These calculated values have been blurred a little, so none is exact

| Compound | Space group | System | Functional | Remark | Result |
|---|---|---|---|---|---|
| cubic In2O3 | - | (Zn_In–Ge_In) defect complex | approximate hybrid DFT (HSE06) | - | (+1/0) defect level above the top of the valence band 0.92 eV |
| cubic Y2O3 | Ia-3 | (F_O–Al_Y) defect complex | approximate hybrid DFT (HSE06) | - | (0/-1) defect level above the top of the valence band 4.95 eV |
| Ge-I | - | (V_Ge–In_Ge) defect complex | approximate hybrid DFT (HSE06) | - | (-1/-2) defect level above the top of the valence band -0.15 eV |
| monoclinic ZrO2 | P21/c | (Sc_Zr–F_O) defect complex | approximate hybrid DFT (HSE06) | - | (+1/0) defect level above the top of the valence band 0.48 eV |
| tetragonal rutile SnO2 | - | (V_Sn–Sb_Sn) defect complex | approximate hybrid DFT (HSE06) | Sb_Sn–v_Sn(+1) can rearrange into a lower defect; the host may rearrange around Sb_Sn–v_Sn(+1); the host may rearrange around Sb_Sn–v_Sn(0); Sb_Sn–v_Sn can rearrange into a lower defect | (+1/0) defect level above the top of the valence band 1.47 eV |
| m-HfO2 | - | (Si_Hf–C_O) defect complex | approximate hybrid DFT (HSE06) | - | (+4/+3) defect level above the top of the valence band 2.72 eV |
| zinc blende SiGe | - | (V_Si–V_Ge) defect complex, modeled as an ordered alloy | approximate hybrid DFT (HSE06) | v_Ge–v_Si can rearrange into a lower defect | (-1/-2) defect level above the top of the valence band 0.61 eV |
| 2H-WS2 | - | (V_S–V_S) defect complex | approximate hybrid DFT (HSE06) | v_S–v_S(-2) has its parts in two layers | (-1/-2) defect level above the top of the valence band 1.97 eV |
| α-quartz SiO2 | - | (Sn_Si–Ge_Si) defect complex | approximate hybrid DFT (HSE06) | - | (0/-1) defect level above the top of the valence band 6.07 eV |
| rutile GeO2 | - | point defect V_Ge | approximate hybrid DFT (HSE06) | the host may rearrange around v_Ge(-1); v_Ge can rearrange into a lower defect | (-1/-2) defect level above the top of the valence band 1.67 eV |
| HfZrO4 | Pc | La on Hf's site next to Ta on Hf's site, an ordered alloy | approximate hybrid DFT (HSE06) | - | (0/-1) defect level above the top of the valence band 4.55 eV |
| wurtzite ZnO | P63mc | Cu on Zn's site next to N on O's site | approximate hybrid DFT (HSE06) | - | (+3/+2) defect level above the top of the valence band -0.04 eV |
| alpha-Al2O3 | R-3c | N on O's site next to a vacancy of O | approximate hybrid DFT (HSE06) | - | (0/-1) defect level above the top of the valence band 4.72 eV |
| MgO | Fm-3m | B on Mg's site next to F on O's site | approximate hybrid DFT (HSE06) | B_Mg–F_O can rearrange into a lower defect | (+2/+1) defect level above the top of the valence band 5.04 eV |
| h-BN | P63/mmc | Mg on B's site next to Mg on B's site | approximate hybrid DFT (HSE06) | the host may rearrange around Mg_B–Mg_B(+1); Mg_B–Mg_B can rearrange into a lower defect | (+1/0) defect level above the top of the valence band 1.26 eV |
| CaF2 | Fm-3m | Na on Ca's site next to interstitial H | approximate hybrid DFT (HSE06) | - | (+1/0) defect level above the top of the valence band 0.5 eV |
| beta-Ga2O3 | C2/m | (O_i–Al_Ga) defect complex | approximate hybrid DFT (HSE06) | - | (+1/0) defect level above the top of the valence band 1.66 eV |
| wurtzite GaN | P63mc | (F_i–Cd_Ga) defect complex | approximate hybrid DFT (HSE06) | Cd_Ga–F_i can rearrange into a lower defect | (0/-1) defect level above the top of the valence band 1.09 eV |
| rhombohedral perovskite LaAlO3 | - | (V_O–N_O) defect complex | approximate hybrid DFT (HSE06) | N_O–v_O(+6) may not be converged; N_O–v_O(+5) may not be converged | (+6/+5) defect level above the top of the valence band -0.09 eV |